Note: every value here is a machine-learned estimate of the named method's result; none was calculated or measured. Some random noise has been added.

Within the estimated HSE approximation, the complex binding energy for neutral pair from neutral constituents (isolated defects minus complex) for the bromine-vacancy pair (Br_Si–V_Ge) in zincblende SiGe (long-range-ordered alloy) takes the value 2.7 eV.
Property: incremental interstitial binding energy; system: platinum at an interstitial site trapped by a cluster of two B substituted next to a vacancy in α-Ge (remark: all defects neutral); estimated HSE value: 4.3 eV.
In the case of Ti on Si's site next to interstitial Pd in diamond cubic Si (Fd-3m), the E_b (neutral pair from neutral constituents, > 0 is attractive) from estimated HSE is about 2.01 eV.
In the estimated HSE description of Ge on Si's site next to Te on Si's site in diamond cubic Si (Fd-3m), the binding energy E_b (neutral defects, energy released on pairing) is 0.4 eV.
Method: estimated HSE; property: binding energy (positive if they attract) (between neutral defects); structure: Zr on Ge's site next to interstitial Co in zinc-blende SiGe (F-43m, an ordered alloy); value: about 1.7 eV.
Estimated binding energy (positive if they attract) (between neutral defects) for the Br(Ge)-Zr(i) complex in diamond-cubic germanium (Fd-3m) (estimated HSE): about 2.38 eV.
The table lists the estimated HSE binding energy (positive if they attract) (between neutral defects) for the (Ru<sub>Ge</sub> + Ba<sub>Ge</sub>) complex in zinc-blende GeSi (ordered alloy) as 1.11 eV.
